# Estimates from a network trained on simulations for possibly hypothetical materials (not calculations)

Sc2Mn5Cr5Ga3Pt3 (R-3m); ML-DFT (r2SCAN); mean linear thermal expansion at 300 K 12.9 ppm/K